Estimates, from a fitted model

For each compound: ML-estimated lowest direct gap [eV]; ML-estimated energy gap [eV]
PdZnSeS is 1.46, 1.2
Ru₀.₈₅Rh₀.₁₅S₁.₉₇ is 1.52, 1.2
Fe₄Sr₃O₉ is 2.23, 2.1
Ge₁₀H₆O₂₃ is 5.50, 5.0
CsMg2GaTe4 is 2.16, 2.1
Fe₀.₃Sr₁.₇IrO₄ is 0.55, 0.51
CdCo3Ge10P11 is 1.15, 1.0
B₃As₃Rh is 1.33, 1.1
ZnTl₂SiS₄ is 2.74, 2.7
Rh₂Nb₂CaSr₂O₁₁ is 2.24, 1.8
GaP₀.₉₁Bi₀.₀₉ is 1.79, 1.7
Nd₀.₉₄Pr₀.₀₆VO₄ is 4.44, 3.5
SnSbAlS₄ is 2.14, 1.8
Ba0.54Sr0.46TiO3 is 3.72, 3.4
BiAgLa₂S₅ is 1.88, 1.5
Rb₃As₅O₁₄ (space group P31m, No. 157) is 4.61, 4.1
Dy2GeB2O8 is 6.74, 6.0
Y₂B₂S₃O₁₁ is 6.56, 6.4
Sr3Mn6Tl2O18 is 2.23, 1.5
Li3GdSn3SbAs3 is 0.67, 0.33
Bi₂Li₃Br₉ is 3.13, 2.7
Li₂.₇Zr₀.₃Sb is 1.43, 0.77
Ag₂Sr₃Ge₂Se₈ is 1.95, 1.9
Cd₀.₇₉Zn₀.₂₁O is 2.20, 2.5